ML-r²SCAN with HSE06 band edges predicts that a Ru2Si/AlN (0001) Schottky contact (remark: this method failed a lab check) has an n-SBH of 2.56 eV.
ML-r²SCAN+rVV10 with HSE06 band edges predicts that an orthorhombic CaSc2O4 (001)/cubic GaSb (110) heterostructure has a ΔEv (film relative to the substrate) of -3.26 eV.
ML-r²SCAN predicts that orthorhombic BaK7SbTe3 in Immm has an ε∞ of 4.27.
ML-GGA-PBEsol gives tetragonal Co9CaSi4(112) in I4/mcm a surface energy σ of 2.44 J m⁻².
an ML model of the study of a defect (r²SCAN+rVV10, against HSE06's band edges, with one trapped carrier's self-interaction removed) gives N on Te's site in Al2Te3 in P21/c (remark: further charges may be stable) a defect formation energy at mid-gap under the most favorable growth conditions of 1.65 eV.
ML-r²SCAN on a learned potential's paths gives Y migration by the interstitial mechanism in YN in Fm-3m (charge: 3, path: the easiest) an Em of 1.29 eV.
ML-r²SCAN predicts that trigonal CdCa2O3(10-11) in P-3m1 (from the bulk band edges) has an ionization potential (IP) of 4.54 eV.
ML-r²SCAN+rVV10 gives Y0.91Zr0.09OxNy glass (N/(N+O) = 0.5) (remark: a learned potential made the glass) a ΔEf of -2.65 eV atom⁻¹.
ML-r²SCAN predicts that trigonal Rh2Ni3In6Sr4 in P-3m1 has a plasma frequency ωp of 3.40 eV.
ML-r²SCAN+rVV10 predicts that K2Re2Ge3MoO16 in Pnma has an estimated E_gap of 0.29 eV.
ML-HSE predicts that amorphous La56Si34Sr10 oxynitride with 18% N (remark: a learned potential made the glass) has an estimated electronic gap counting tail states of 4.16 eV.
an ML model of the study of a defect (r²SCAN+rVV10, against HSE06's band edges) gives Sn_In in monoclinic InHg2AgS4 in Cm (remark: further charges may be stable) a defect formation energy at mid-gap under the most favorable growth conditions of -0.11 eV.